Machine-learning estimates, not calculations

ML-estimated r2SCAN+rVV10 predicts that C2/m ZnV2O6(001) on R-3 La4Ti3O12(0001) has a work per unit area to separate the interface into two free surfaces of 0.4 J m⁻².
ML-estimated r2SCAN+rVV10 predicts that FeAl₆ (100) (Cmcm) deposited on TiC (100) (Fm3̄m) has a work per unit area to separate the interface into two free surfaces of 2.6 J m⁻².
ML-estimated r2SCAN+rVV10 gives P-6m2 TaN(10-11) on Pmmn RuB2(110) a work per unit area to separate the interface into two free surfaces of 4.8 J m⁻².
ML-estimated r2SCAN+rVV10 gives F-43m CdSe(100) on F-43m LuNiSb(100) a work per unit area to separate the interface into two free surfaces of 1.8 J m⁻².